Q: What does ML-r2SCAN meta-GGA give for the (100) face of LiCuAs [F-43m]?
A: The work function is 4.2 eV.